Every entry in this file is a machine-learned estimate of what the listed functional would return, not a calculated or measured result. Some random noise has been added.

The relaxed work of separation (impurity left on the energetically preferred surface) for Ni(111)/ZrO2(100) (polar orthorhombic hafnia type) with an amount of S equivalent to 0.53 ML between film and substrate (remark: this method failed a lab check: a work of adhesion's change between two substrates), according to estimated r²SCAN+rVV10, is 0.2 J/m2.
As for the Au(001)-on-Si-terminated FeSi-type CoSi(111) interface carrying 0.94 ML of F (remark: not checked against measurements), the relaxed separation energy per unit area with estimated r²SCAN comes out at 0.2 J/m2.
In the case of Ti-terminated aluminium diboride-type TiB2(0001) covered first with Mn at 7.2 atoms per nm² and then with Pd(111) (remark: not checked against measurements), the interfacial work of separation from estimated r²SCAN is about 4.64 J/m2.
Estimated r²SCAN puts the work of separation after relaxation for TiN(001) in contact with Ta-terminated 211 MAX-type Ta2AlC(0001) across an interface containing an amount of H equivalent to 0.45 ML (remark: not checked against measurements) at 0.5 J/m2.
For RuAl(110) on fluorite-type CaF2(110) with 12.1 atoms of N per square nanometre where the two meet (remark: not checked against measurements), we find the estimated r²SCAN relaxed adhesion energy (work per area to split the interface, minimized over which surface keeps the impurity) to be 0.4 J/m2.
The estimated r²SCAN+rVV10 relaxed interfacial work of separation for W(110) on Fe2P-type Pd2Si(11-21) with H at a coverage of 0.69 ML trapped beneath the film (remark: this method has passed no lab check, and failed one on pairs that react) is about 2.1 J/m2.
Note on Al-terminated 211 MAX-type V2AlC(0001) covered first with 6.0 atoms of N per square nanometre and then with Co(0001) (remark: not checked against measurements): relaxed work of adhesion with estimated r²SCAN is about 3.3 J/m2.
Result for In(101) on Ti-terminated Mn5Si3-type Ti5Si3(0001) with 1.3e15 Mg atoms per square centimetre trapped beneath the film (remark: this method has passed no lab check, and failed one on pairs that react), estimated r²SCAN+rVV10 level, relaxed separation energy per unit area: about 1.62 J/m2.
Our estimated r²SCAN+rVV10 estimate of the work of separation (relaxed separated slabs minus the joined interface, per unit area, with the impurity on its preferred side) for a film of Nb(110) on rock salt-type TiN(110) with 6.8e14 atoms/cm² of F at the interface (remark: this method has passed no lab check, and failed one on pairs that react) is about 1.69 J/m2.
Method: estimated r²SCAN; property: relaxed separation work; structure: the Rh(001)/ZrO2(100) (polar orthorhombic hafnia type) interface with N at an areal density of 1.9 nm^-2 (remark: not checked against measurements); value: about 0.9 J/m2.
For the interface between Au(111) and Ti-terminated 211 MAX-type Ti2SC(0001) containing Cr at a dose of 3.2e14 cm^-2 (remark: not checked against measurements), estimated r²SCAN gives the work of separation (relaxed separated slabs minus the joined interface, per unit area, with the impurity on its preferred side) as 3.4 J/m2.
For reference, the estimated r²SCAN+rVV10 work of separation for an overlayer of Sn(100) on Fe2P-type Pd2Si(11-21) with N at an areal density of 2.8 nm^-2 at the buried interface (remark: this method has passed no lab check, and failed one on pairs that react) is about 1.9 J/m2.
The film-substrate work of separation (including relaxation, with the impurity remaining on the surface where it is more stable) for the Ag(111)/rutile-type IrO2(110) interface after the addition of a sheet density of 4.3e14 Mg atoms per cm² (remark: not checked against measurements), according to estimated r²SCAN, is 1.1 J/m2.
System: Mo(110) on X1 oxyorthosilicate-type La2SiO5(100) with S at 8.6 atoms per nm² where the two meet (remark: not checked against measurements); functional: estimated r²SCAN; relaxed interfacial work of separation: 0.5 J/m2.
If you need the relaxed interfacial work of separation for a film of In(101) on rock salt-type SrO(001) with Cr at a coverage of 1/2 ML at the interface (remark: not checked against measurements), estimated r²SCAN gives about 0.8 J/m2.
The estimated r²SCAN+rVV10 prediction for the work of adhesion (energy per area to part the interface into relaxed surfaces, leaving the impurity where the energy is lower) of Mg(0001) on Ti-terminated 211 MAX-type Ti2GaC(0001) with 14.1 C atoms per square nanometre between them (remark: this method has passed no lab check, and failed one on pairs that react) is 2.33 J/m2.
With the estimated r²SCAN+rVV10 functional, the relaxed adhesion energy (work per area to split the interface, minimized over which surface keeps the impurity) for the Sn(100)/Fe2P-type Pd2Si(11-21) interface after the addition of 7.5e14 B atoms per square centimetre (remark: this method has passed no lab check, and failed one on pairs that react) works out to 1.33 J/m2.
In estimated r²SCAN, the relaxed work of separation (cost per unit area of detaching the film, with the impurity on the more favourable face) associated with the Ag(111)-on-spinel-type MgAl2O4(001) interface carrying a sheet density of 3.1e14 O atoms per cm² (remark: not checked against measurements) is 0.47 J/m2.
